compound  symmetry  theory  static dielectric constant ε0
Na2Bi8Te4O9  Pnma  ML-r2SCAN and r2SCAN+rVV10  38.5
rhombohedral Na6Tl2Pt3Se4S9  R-3, No. 148  ML-r2SCAN and r2SCAN+rVV10  14.1
rhombohedral MgB9N  R-3m, No. 166  ML-r2SCAN  13.9
orthorhombic calcium titanium oxide (Ca2TiO4)  Imma, No. 74  ML-r2SCAN  34.2
monoclinic tantalum niobium iron oxide (Ta3Nb2Fe5O20)  P21, No. 4  ML-r2SCAN and HSE06  39.0
triclinic copper tungsten oxide (CuWO4)  P-1, No. 2  ML-r2SCAN, with HSE06's ε∞  12.0
triclinic GaCu10Ge10BiB2O36  P1, No. 1  ML-r2SCAN+U and HSE06  8.4
KMnAlIn6S12  P-6m2  ML-r2SCAN  12.7